Predictions of a model fitted to DFT for real and hypothetical materials (not first-principles results):

According to ML-r2SCAN and HSE06, SrMnPBr in P4/nmm has a static dielectric constant of 11.1.